Surrogate-model predictions for real and hypothetical materials (not simulated directly):

Compound; Space group; System; Method; Remark; Defect formation energy at mid-gap [eV]
monoclinic PPbSe2O3F9; No. 6; interstitial F (F_i), under the most favorable growth conditions for the defect; ML-r²SCAN+rVV10 with HSE06 band edges; further charges may be stable; 0.48
rhombohedral ZrO2; No. 166; interstitial O (O_i), under the most favorable growth conditions for the defect; ML-r²SCAN+rVV10 with HSE06 band edges; further charges may be stable; 1.87